Predictions of a model fitted to DFT for materials that may not exist (not first-principles results):

We ran ML-r2SCAN with HSE06's shift on Ge₀.₅₈Hf₀.₂₁Si₀.₂₁O₂ glass (remark: a learned potential made the glass; this method failed a lab check) and found that its predicted Tauc-plot optical bandgap is 5.2 eV.
When Ta₀.₅₇Pb₀.₂₆W₀.₁₇O₂.₁₉₅ glass is calculated with ML-r2SCAN with HSE06's shift (remark: a learned potential made the glass; this method failed a lab check), the predicted Tauc-plot optical bandgap is 4.1 eV.